Machine-learning estimates, not calculations

At the ML-predicted r²SCAN+rVV10 level, rhombohedral RbNdSe2(0001) on top of cubic InP(111)B shows an interfacial work of separation of 0.55 J m⁻². At the ML-predicted r²SCAN+rVV10 level, C49 HfGe2(021) on top of hexagonal Ti(0001) shows an interfacial work of separation of 3.75 J m⁻². At the ML-predicted r²SCAN+rVV10 level, Cmc21 Cs2Se3(110) on C2/c LaNbO4(22-1) shows an interfacial work of separation of 0.62 J m⁻². According to ML-predicted r²SCAN+rVV10, monoclinic Nb2Se(001) on top of B1 CdO(100) (remark: this method failed a lab check: work of separation) has an interfacial work of separation of 1.58 J m⁻². According to ML-predicted r²SCAN+rVV10, hexagonal Nb5N6(10-12) on top of CrSi2-type NbGe2(10-10) has an interfacial work of separation of 3.03 J m⁻². At the ML-predicted r²SCAN+rVV10 level, trigonal SiTe2(10-10) on top of hexagonal V2AlC(10-10) shows an interfacial work of separation of 1.43 J m⁻². At the ML-predicted r²SCAN+rVV10 level, L12-ordered CuAu3(100) on top of cubic CoSi2(110) shows an interfacial work of separation of 2.98 J m⁻². At the ML-predicted r²SCAN+rVV10 level, tetragonal NbP(101) on top of tetragonal CuGaSe2(101) (remark: this method failed a lab check: work of separation) shows an interfacial work of separation of 1.98 J m⁻². At the ML-predicted r²SCAN+rVV10 level, hexagonal GaS(0001) on top of monoclinic Cu2GeS3(010) shows an interfacial work of separation of 0.21 J m⁻². At the ML-predicted r²SCAN+rVV10 level, CrB-type NiB(111) on top of tetragonal NbAs(101) shows an interfacial work of separation of 2.78 J m⁻². According to ML-predicted r²SCAN+rVV10, tetragonal NbP(103) on top of orthorhombic CaTi2O4(001) has an interfacial work of separation of 1.63 J m⁻². According to ML-predicted r²SCAN+rVV10, rhombohedral HgIn(01-12) on top of body-centered cubic Ta(110) has an interfacial work of separation of 2.65 J m⁻². According to ML-predicted r²SCAN+rVV10, tetragonal NbP(103) on top of cubic Si(111) (remark: this method failed a lab check: work of separation) has an interfacial work of separation of 2.22 J m⁻². At the ML-predicted r²SCAN+rVV10 level, cubic LaCd(110) on top of hexagonal WN(10-12) shows an interfacial work of separation of 2.99 J m⁻². At the ML-predicted r²SCAN+rVV10 level, Zr(0001) on a SrHfO3(001) (orthorhombic perovskite structure) substrate (remark: this method failed a lab check: a work of adhesion's change between two substrates) shows an interfacial work of separation of 2.15 J m⁻². According to ML-predicted r²SCAN+rVV10, tetragonal Zr5Te4(110) on top of tetragonal Mn2Au(001) has an interfacial work of separation of 1.67 J m⁻². At the ML-predicted r²SCAN+rVV10 level, hexagonal YGa2(0001) on top of cubic GaAs(111)B (remark: this method failed a lab check: work of separation) shows an interfacial work of separation of 3.11 J m⁻². According to ML-predicted r²SCAN+rVV10, C15 PrPt2(110) on top of hexagonal MgB2(0001) has an interfacial work of separation of 4.05 J m⁻². According to ML-predicted r²SCAN+rVV10, Pm-3m YbHg(100) on Fm-3m Rh2P(110) has an interfacial work of separation of 3.12 J m⁻². At the ML-predicted r²SCAN+rVV10 level, AgMg(110) on a Ta2Si(112) (CuAl2 structure) substrate (remark: this method has passed no lab check, and failed one on pairs that react) shows an interfacial work of separation of 2.34 J m⁻². According to ML-predicted r²SCAN+rVV10, cubic SrMg(111) on top of tetragonal Ta5Ge3(110) has an interfacial work of separation of 2.25 J m⁻². At the ML-predicted r²SCAN+rVV10 level, cubic BaS(100) on top of B1 MgO(100) shows an interfacial work of separation of 0.46 J m⁻². At the ML-predicted r²SCAN+rVV10 level, NaCl-type TbAs(100) on top of cubic LaPd3(100) shows an interfacial work of separation of 2.6 J m⁻². According to ML-predicted r²SCAN+rVV10, Pnma NiGe(001) on I41md TaAs(103) has an interfacial work of separation of 2.18 J m⁻².